Estimated by a model fitted to DFT

[surrogate hybrid DFT (HSE06)] 4H-carborundum (P6₃mc), N-W pair (Nᵢ–W_C): binding energy (positive if they attract) (W_C(0) + N_i(-1) → W_C–N_i(-1)) = 1 eV